Machine-learning estimates for known or invented materials

[ML-r2SCAN+rVV10] monolayer PtS2 on ZrN(100): Wad (unrelaxed) = 2.1 J m⁻²
[ML-r2SCAN+rVV10] single-layer MoTe2/Ag(110) interface: Wad (unrelaxed) = 0.8 J m⁻²
[ML-r2SCAN+rVV10] single-layer SnS2/1T-TaS2 interface: Wad (unrelaxed) = 0.2 J m⁻²
[ML-r2SCAN+rVV10] single-layer ZrS2/Mo(100) interface: Wad (unrelaxed) = 3.1 J m⁻²